# Output of a DFT surrogate (not simulated directly)

crystal; space group; case; functional; remark; result
RhPtCl; C2/m; -; ML-r2SCAN+rVV10; without LO-TO splitting; ω_max(Γ) 289 cm^-1
GaSbO4; P2/c; (011) surface, from the bulk band edges; ML-r2SCAN; -; ionization energy 8.1 eV